CuRhGa3 (space group Imm2), (011) surface / ML-r2SCAN / E_surf 1.11 J/m2
Sc2Fe2HgGe3Se12 (space group R3, #146) / ML-r2SCAN / optical dielectric constant calculated with r2SCAN 9.1
1L-SnS/In (001) interface / ML-r2SCAN+rVV10 with HSE06 band edges (remark: this method failed a lab check) / φ_Bn 0.81 eV
Fm-3m BaO(100) on F-43m BN(110), fit 2 / ML-r2SCAN+rVV10 with HSE06 band edges / E_v(BaO) - E_v(BN) 2.24 eV